{"compound": "amorphous TiO₂–SiO₂ (58 mol% TiO₂, 42 mol% SiO₂)", "method": "ML-r2SCAN with HSE06's shift", "remark": "a learned potential made the glass; this method failed a lab check", "predicted Tauc gap [eV]": 4.4}
{"compound": "amorphous TeO₂–Lu₂O₃ (92.5 mol% TeO₂, 7.5 mol% Lu₂O₃)", "method": "ML-r2SCAN with HSE06's shift", "remark": "a learned potential made the glass; this method failed a lab check", "predicted Tauc gap [eV]": 3.6}